Machine-learning estimates, not calculations

estimated r2SCAN+rVV10 predicts that the CuGaSe2 (110) (I-42d)/Sc2Se3 (001) (Fddd) interface has an interface separation energy of 1 J/m².

estimated r2SCAN+rVV10 gives I4/m Nb5Te4(100) on P-43m Cu3VS4(110) (remark: this method failed a lab check: work of separation) an interface separation energy of 0.6 J/m².

estimated r2SCAN+rVV10 gives the Lu (10-11) (P63/mmc)/Hf3Si2 (100) (P4/mbm) interface an interface separation energy of 3.3 J/m².

estimated r2SCAN+rVV10 gives the Na (100) (Im-3m)/SrS2 (112) (I4/mcm) interface (remark: this method failed a lab check: work of separation) an interface separation energy of 1.4 J/m².

estimated r2SCAN+rVV10 gives the ThTe (100) (Pm-3m)/Bi2Te2Se (0001) (R-3m) interface (remark: this method failed a lab check: work of separation) an interface separation energy of 2.8 J/m².

estimated r2SCAN+rVV10 gives the LaAsTe (100) (Pnma)/Ga2Te5 (101) (I4/m) interface an interface separation energy of 0.7 J/m².

estimated r2SCAN+rVV10 gives a Re (0001) coating on Ta2O5 (100) (remark: this method failed a lab check: a work of adhesion's change between two substrates) a work of interfacial separation per unit area of 1.3 J/m².

estimated r2SCAN+rVV10 gives P6/mmm NbB2(0001) on Fm-3m LaMg3(110) an interface separation energy of 3.4 J/m².

estimated r2SCAN+rVV10 gives Pnma SrZnO2(001) on Fm-3m Rb2Se(111) an interface separation energy of 0.4 J/m².

estimated r2SCAN+rVV10 predicts that P63/mmc Ti2AlN(10-10) on Fm-3m CsH(100) (remark: this method failed a lab check: work of separation) has an interface separation energy of 0.5 J/m².

estimated r2SCAN+rVV10 gives the NbRh3 (110) (Pm-3m)/Ti6Ge5 (010) (Ibam) interface an interface separation energy of 5 J/m².

estimated r2SCAN+rVV10 predicts that Pmmn Cu3Ge(001) on R-3m TlBiS2(0001) (remark: this method failed a lab check: work of separation) has an interface separation energy of 0.6 J/m².

estimated r2SCAN+rVV10 gives P42/mnm CoGa3(001) on P42/mnm MgH2(110) (remark: this method failed a lab check: work of separation) an interface separation energy of 1.6 J/m².

estimated r2SCAN+rVV10 gives the Sc2C (10-10) (P-3m1)/SrGa4 (103) (I4/mmm) interface an interface separation energy of 2 J/m².

estimated r2SCAN+rVV10 predicts that Pnma ZrPtGe(100) on Pnma Cr3C2(001) has an interface separation energy of 4.1 J/m².

estimated r2SCAN+rVV10 predicts that F-43m NiMnSb(100) on Fm-3m Cu(111) has an interface separation energy of 2.7 J/m².